Estimates for ideal, clean interfaces

{"formula": "Fe(110) covered by NiS(11-20)", "xc": "ML-r2SCAN+rVV10", "ideal work of separation [J m-2]": 3.2}
{"formula": "Co2FeSi(111) covered by AuSn(10-10)", "xc": "ML-r2SCAN+rVV10", "ideal work of separation [J m-2]": 2.8}
{"formula": "NaRhO2(0001) covered by Ni3B(001)", "xc": "ML-r2SCAN+rVV10", "remark": "this method failed a lab check: work of separation", "ideal work of separation [J m-2]": 1.3}
{"formula": "NaBr(110) covered by Ti(0001)", "xc": "ML-r2SCAN+rVV10", "remark": "this method failed a lab check: work of separation", "ideal work of separation [J m-2]": 0.8}
{"formula": "KAuO2(011) covered by trigonal SiO2(10-10)", "xc": "ML-r2SCAN+rVV10", "ideal work of separation [J m-2]": 1.5}
{"formula": "C2/c ZrMo2O8(20-1) on I4/mmm Dy2O2Te(101)", "xc": "ML-r2SCAN+rVV10", "ideal work of separation [J m-2]": 1.1}
{"formula": "BaS3(001) covered by Bi2MgO6(100)", "xc": "ML-r2SCAN+rVV10", "ideal work of separation [J m-2]": 1.6}
{"formula": "ZrPtGe(100) covered by TaO2(110)", "xc": "ML-r2SCAN+rVV10", "ideal work of separation [J m-2]": 2.4}
{"formula": "NaInS2(10-14) covered by Ag(111)", "xc": "ML-r2SCAN+rVV10", "remark": "this method failed a lab check: work of separation", "ideal work of separation [J m-2]": 0.7}
{"formula": "SrMoO4(112) covered by PbTe(111)", "xc": "ML-r2SCAN+rVV10", "ideal work of separation [J m-2]": 0.3}
{"formula": "NbIr3(110) covered by Ta2AlC(0001)", "xc": "ML-r2SCAN+rVV10", "ideal work of separation [J m-2]": 6.6}
{"formula": "NbB2(11-20) covered by LaPt2(111)", "xc": "ML-r2SCAN+rVV10", "ideal work of separation [J m-2]": 3.3}
{"formula": "MnPd(110) covered by Pt2B(10-10)", "xc": "ML-r2SCAN+rVV10", "ideal work of separation [J m-2]": 3.3}
{"formula": "P-31m Ta2N(10-10) on P6/mmm BaAg5(11-21)", "xc": "ML-r2SCAN+rVV10", "ideal work of separation [J m-2]": 2.3}
{"formula": "AgGaSe2(110) covered by TmAu(110)", "xc": "ML-r2SCAN+rVV10", "remark": "this method failed a lab check: work of separation", "ideal work of separation [J m-2]": 1.7}
{"formula": "Ga2AsP(001) [zincblende (100)] covered by ZnAl2Se4(001)", "xc": "ML-r2SCAN+rVV10", "ideal work of separation [J m-2]": 1.9}